Machine-learning estimates for known or invented materials

| Formula | Symmetry | System | Theory | Remark | Result |
|---|---|---|---|---|---|
| non-crystalline Zn–Hf–Y–Si–O (28 at.% Zn, 7.9 at.% Hf, 6.6 at.% Y, 1.3 at.% Si and 56.2 at.% O) | - | - | ML-r2SCAN+rVV10 | a learned potential made the glass | per-atom formation energy -2.48 eV/atom |
| NbCoRu(100) surface | Imma, no. 74 | - | ML-DFT-r2SCAN | - | specific surface energy 2.62 J/m² |
| Rb4CePuNi6S12 | P-3m1 | - | ML-DFT-HSE06 | - | predicted band gap Eg 1.57 eV |
| Rb₄MnAs₂S₈(010) surface | P1̄, no. 2 | from the bulk band edges | ML-DFT-HSE06 | - | valence band maximum below the vacuum level 4.73 eV |
| Y₇ScO₁₂ | C2/c, no. 15 | - | ML-DFT-r2SCAN | - | orientation-averaged linear expansion coefficient α(300 K) 6.7 10⁻⁶/K |
| non-crystalline Si–Sr–O–N (30.2 at.% Si, 8 at.% Sr, 48.1 at.% O and 13.6 at.% N) | - | - | ML-DFT-r2SCAN | a learned potential made the glass | ΔE_form -2.55 eV/atom |
| Ti₄NbRu | Ima2, no. 46 | - | ML-DFT-r2SCAN | - | ωp 3.20 eV |
| fluorite-type PtIn₂(110) grown on tetragonal AgInS₂(101) | - | - | ML-r2SCAN+rVV10 | this method failed a lab check | work of separation 1.09 J/m² |
| LaMg₇(001) surface | Immm, no. 71 | - | ML-r2SCAN+rVV10 | - | work function 3.43 eV |
| Ti₄Si₃SbTe₄ | P2₁/m, no. 11 | - | ML-DFT-r2SCAN | - | rigidity modulus 32.9 GPa |
| non-crystalline GeTeS (atomic ratio Ge:Te:S = 21:37:42) | - | - | ML-r2SCAN+rVV10 | a learned potential made the glass | per-atom formation energy -0.12 eV/atom |
| HfFe4Ge6 | I-42m | - | ML-DFT-PBEsol | - | predicted band gap Eg 0.00 eV |
| non-crystalline GaGeTeSe (atomic ratio Ga:Ge:Te:Se = 19:35:25:21) | - | - | ML-r2SCAN+rVV10 | a learned potential made the glass | per-atom formation energy -0.16 eV/atom |
| Mg2Cu3Al | R-3m | (10-17) surface | ML-DFT-r2SCAN | - | specific surface energy 1.50 J/m² |
| tetragonal Hf₅Te₄(110)/trigonal MgBr₂(0001) Schottky contact | - | - | ML-r2SCAN+rVV10 with HSE06 band edges | this method failed a lab check | Ec − EF at the interface 0.83 eV |
| Nd₂NiMnO₆ | P2₁/c, no. 14 | - | ML-r2SCAN+U | - | bulk modulus B0 182 GPa |